ML-HSE predicts that a Mn atom occupying a Zn lattice site in Mg₃ZnSe₄ in P-43m (remark: further charges may be stable) has a donor level (1+/0) above Ev of 0.0 eV.